Cd₀.₂₅Mg₀.₇₅S/Al₀.₈₁₂₅Ga₀.₁₈₇₅As₀.₄₃₇₅Sb₀.₅₆₂₅ on a (001) Ge substrate
functional: ML-HSE06 + spin-orbit coupling
remark: this method failed a lab check
valence band offset E_v(Cd₀.₂₅Mg₀.₇₅S) − E_v(Al₀.₈₁₂₅Ga₀.₁₈₇₅As₀.₄₃₇₅Sb₀.₅₆₂₅): -2.49 eV

Al₀.₆₂₅Ga₀.₃₇₅As/In₀.₂₅Al₀.₇₅As₀.₅Sb₀.₅ on a (110) Ge substrate
functional: ML-HSE06 + spin-orbit coupling
remark: this method failed a lab check
valence band offset E_v(Al₀.₆₂₅Ga₀.₃₇₅As) − E_v(In₀.₂₅Al₀.₇₅As₀.₅Sb₀.₅): -0.82 eV

GaAs₀.₁₈₇₅P₀.₈₁₂₅/In₀.₅₆₂₅Al₀.₄₃₇₅As₀.₃₇₅P₀.₆₂₅ on a (001) Si₀.₅Ge₀.₅ substrate
functional: ML-HSE06 + spin-orbit coupling
remark: this method failed a lab check
valence band offset E_v(GaAs₀.₁₈₇₅P₀.₈₁₂₅) − E_v(In₀.₅₆₂₅Al₀.₄₃₇₅As₀.₃₇₅P₀.₆₂₅): 0.04 eV

Si₀.₂₁₈₇₅Ge₀.₇₈₁₂₅/Si₀.₅Sn₀.₅ on a (001) Ge substrate
functional: ML-HSE06 + spin-orbit coupling
remark: this method failed a lab check
valence band offset E_v(Si₀.₂₁₈₇₅Ge₀.₇₈₁₂₅) − E_v(Si₀.₅Sn₀.₅): -0.06 eV

In0.625Al0.375As0.4375P0.5625/Hg0.5Zn0.25Mg0.25Se on GaSb(001)
functional: ML-HSE06 + spin-orbit coupling
remark: this method failed a lab check
valence band offset E_v(In₀.₆₂₅Al₀.₃₇₅As₀.₄₃₇₅P₀.₅₆₂₅) − E_v(Hg₀.₅Zn₀.₂₅Mg₀.₂₅Se): 0.37 eV

Zn₀.₃₇₅Cd₀.₆₂₅S₀.₆₈₇₅Te₀.₃₁₂₅/In₀.₃₇₅Al₀.₁₈₇₅Ga₀.₄₃₇₅As on a (110) CdS₀.₅₆₂₅Se₀.₄₃₇₅ substrate
functional: ML-HSE06 + spin-orbit coupling
remark: this method failed a lab check
valence band offset E_v(Zn₀.₃₇₅Cd₀.₆₂₅S₀.₆₈₇₅Te₀.₃₁₂₅) − E_v(In₀.₃₇₅Al₀.₁₈₇₅Ga₀.₄₃₇₅As): -0.58 eV

In₀.₃₇₅Ga₀.₆₂₅As/Al₀.₁₈₇₅Ga₀.₈₁₂₅Sb on a (001) GaAs substrate
functional: ML-HSE06 + spin-orbit coupling
remark: this method failed a lab check
valence band offset E_v(In₀.₃₇₅Ga₀.₆₂₅As) − E_v(Al₀.₁₈₇₅Ga₀.₈₁₂₅Sb): -0.91 eV

Si₀.₀₃₁₂₅Ge₀.₉₆₈₇₅/In₀.₂₅Al₀.₇₅As₀.₄₃₇₅P₀.₅₆₂₅ on a (001) Al₀.₉₃₇₅Ga₀.₀₆₂₅As substrate
functional: ML-HSE06 + spin-orbit coupling
remark: this method failed a lab check
valence band offset E_v(Si₀.₀₃₁₂₅Ge₀.₉₆₈₇₅) − E_v(In₀.₂₅Al₀.₇₅As₀.₄₃₇₅P₀.₅₆₂₅): 1.23 eV

Si0.96875Ge0.03125/MgS0.8125Se0.1875 on Si0.5Ge0.5(001)
functional: ML-HSE06 + spin-orbit coupling
remark: this method failed a lab check
valence band offset E_v(Si₀.₉₆₈₇₅Ge₀.₀₃₁₂₅) − E_v(MgS₀.₈₁₂₅Se₀.₁₈₇₅): 2.01 eV

Ge₀.₈₇₅Sn₀.₁₂₅/Si₀.₀₉₃₇₅Ge₀.₉₀₆₂₅ on a (001) Si₀.₉₃₇₅Sn₀.₀₆₂₅ substrate
functional: ML-HSE06 + spin-orbit coupling
remark: this method failed a lab check
valence band offset E_v(Ge₀.₈₇₅Sn₀.₁₂₅) − E_v(Si₀.₀₉₃₇₅Ge₀.₉₀₆₂₅): 0.35 eV

InAs₀.₈₇₅P₀.₁₂₅/InP on a (001) GaAs substrate
functional: ML-HSE06 + spin-orbit coupling
remark: this method failed a lab check
valence band offset E_v(InAs₀.₈₇₅P₀.₁₂₅) − E_v(InP): 0.58 eV

In₀.₁₈₇₅Ga₀.₈₁₂₅As₀.₆₈₇₅Sb₀.₃₁₂₅/Cd₀.₅₆₂₅Mg₀.₄₃₇₅Se on a (001) InP substrate
functional: ML-HSE06 + spin-orbit coupling
remark: this method failed a lab check
valence band offset E_v(In₀.₁₈₇₅Ga₀.₈₁₂₅As₀.₆₈₇₅Sb₀.₃₁₂₅) − E_v(Cd₀.₅₆₂₅Mg₀.₄₃₇₅Se): 1.49 eV

CdTe/Hg0.125Cd0.25Mg0.625Te on CdTe(110)
functional: ML-HSE06 + spin-orbit coupling
remark: this method failed a lab check
valence band offset E_v(CdTe) − E_v(Hg₀.₁₂₅Cd₀.₂₅Mg₀.₆₂₅Te): 0.33 eV

GaP0.5Sb0.5/Al0.3125Ga0.6875P on AlP(001)
functional: ML-HSE06 + spin-orbit coupling
remark: this method failed a lab check
valence band offset E_v(GaP₀.₅Sb₀.₅) − E_v(Al₀.₃₁₂₅Ga₀.₆₈₇₅P): 1.29 eV

Si0.90625Ge0.09375/Si0.40625Ge0.59375 on Ge0.96875Sn0.03125(001)
functional: ML-HSE06 + spin-orbit coupling
remark: this method failed a lab check
valence band offset E_v(Si₀.₉₀₆₂₅Ge₀.₀₉₃₇₅) − E_v(Si₀.₄₀₆₂₅Ge₀.₅₉₃₇₅): -0.23 eV

In₀.₅Al₀.₅As/In₀.₃₇₅Al₀.₆₂₅As₀.₇₅Sb₀.₂₅ on a (110) InP substrate
functional: ML-HSE06 + spin-orbit coupling
remark: this method failed a lab check
valence band offset E_v(In₀.₅Al₀.₅As) − E_v(In₀.₃₇₅Al₀.₆₂₅As₀.₇₅Sb₀.₂₅): -0.32 eV